ML estimates for materials that may not exist (not calculations)

* amorphous 49HfO2-27TiO2-24ZrO2 (mol%): ML-r2SCAN+rVV10 (remark: a learned potential made the glass) density 7.13 g cm⁻³
* MnZr on amorphous Al2O3 with 2 O/nm² between them: ML-r2SCAN (remark: a learned potential made the glass) work of separation with slabs frozen at the interface geometry 3.06 J/m2
* CsCr(TeO4)2 (C2/m, #12): ML-r2SCAN+U (remark: without LO-TO splitting) highest optical phonon frequency at Γ 861 cm^-1
* BaAuBi3 (Pmn21), Au migration by the vacancy mechanism, path: the easiest: ML-r2SCAN on a learned potential's paths migration barrier 0.78 eV
* La16Ni7RhO24F16 (P-1): ML-r2SCAN+U E_f -3.37 eV per atom
* CrSi2AgS5 (Pm): ML-r2SCAN+rVV10 effective mass of electrons 2.48 m0
* calcium yttrium antimonide (Ca3Y2Sb4) (P2_1, #4), (001) surface plane, from the bulk band edges: ML-HSE06 IP 3.27 eV
* Sr5Ca15Ge4P8 (P2_1/c, #14), temperature: 300: ML-r2SCAN+rVV10 average LTC at room temperature excluding isotope scattering, from r2SCAN Boltzmann transport calculations 1.15 W m-1 K-1
* CoSn2(101)/Sr2Ru3O10(100) junction: ML-r2SCAN+rVV10 (remark: this method failed a lab check) work of separation W_sep 1.46 J/m2
* amorphous 49.1SiO2-19.8Nb2O5-31.1GeO2 (mol%): ML-r2SCAN (remark: a learned potential made the glass) dielectric constant κ (static) 7.44
* barium magnesium copper phosphide (Ba2Mg2CuP3) (P6_3/mmc, #194), (10-10) surface plane: an ML model of the study of adsorption in HSE06+D4 (starting from r2SCAN+rVV10's structures) ΔE_ads of S (HSE06-D4) -1.39 eV
* amorphous Ge43Te43Se14: ML-HSE06 (remark: a learned potential made the glass) estimated Eg excluding tail states 1.33 eV
* C9H22FNO6 (P-1, #2): ML-HSE06 estimated band-gap energy 7.11 eV
* KGdCoO3 (Cmcm): ML-r2SCAN+U bulk modulus B 64 GPa
* In2YAsS3 (Cm, #8): ML-r2SCAN+rVV10 (remark: without LO-TO splitting) highest optical phonon frequency at Γ 340 cm^-1
* gadolinium hafnium manganese boride (Gd3HfMn3B38) (P6_3/m, #176): ML-r2SCAN, quasi-harmonic to first order αV/3 at room temperature (r2SCAN) 5.2 10⁻⁶/K
* potassium bismuth scandium selenide (K3Bi2ScSe6) (C2/m, #12): ML-r2SCAN+rVV10 and PBEsol+U static dielectric constant 28.7
* yttrium palladium germanide (Y2Pd5Ge2) (P4/mmm, #123): ML-r2SCAN E_f -0.85 eV per atom
* amorphous K21Si5Se74: ML-r2SCAN+rVV10 (remark: a learned potential made the glass) formation energy -0.33 eV per atom
* Pr3CI3 (P21/m): ML-r2SCAN+rVV10 bulk modulus B 33.2 GPa
* HgCdSeS (R3m, #160), La-for-Hg substitution: ML-r2SCAN+rVV10 with HSE06 band edges (remark: further charges may be stable) (+/0) donor level above the valence band 0.65 eV
* PdRu2 (P21/m), Ru and Pd on each other's sites, charge: 0: ML-r2SCAN close anti-site pair energy 0.10 eV
* GeSi2P4 (P-42m, #111), (112) surface plane: an ML model of the study of adsorption in HSE06 (starting from r2SCAN's structures) E_ads(F) from HSE06 -0.90 eV
* yttrium vanadium palladium oxide (YV3PdO11) (Ima2, #46): ML-r2SCAN (remark: without LO-TO splitting) highest optical phonon frequency at Γ 986 cm^-1